{"compound": "Hf6Ge", "space_group": "No. 1", "method": "ML-r2SCAN", "shear modulus [GPa]": 58}
{"compound": "Mo2V", "space_group": "No. 206", "method": "ML-r2SCAN", "B0 [GPa]": 251}
{"compound": "Ca7B4S13", "space_group": "No. 15", "method": "ML-r2SCAN+rVV10", "effective mass (holes) [mₑ]": 3.0}
{"compound": "amorphous Mg39Al35C20P6 oxide", "method": "ML-r2SCAN+rVV10", "remark": "a learned potential made the glass", "Young's modulus of elasticity [GPa]": 107}
{"compound": "Sc4Pb3O12", "space_group": "P-1", "method": "ML-r2SCAN", "remark": "without LO-TO splitting", "highest Γ-point phonon frequency [1/cm]": 668}
{"compound": "C20H11Br2NO2", "space_group": "No. 2", "method": "ML-HSE06", "estimated electronic band gap [eV]": 2.9}
{"compound": "Mg2MnVSe4", "space_group": "P-3m1", "method": "ML-HSEsol", "remark": "without LO-TO splitting", "highest Γ-point phonon frequency [1/cm]": 305}
{"compound": "a-Mg–P–N–H (15 at.% Mg, 14 at.% P, 14 at.% N and 57 at.% H, ρ = 2.322 g/cm³)", "method": "ML-r2SCAN+rVV10", "remark": "a learned potential made the glass", "Young's modulus of elasticity [GPa]": 106}